Properties predicted by machine learning for real and hypothetical materials

Sr2GeS4 [#11] | ML-DFT-HSE06 | refraction index: 2.13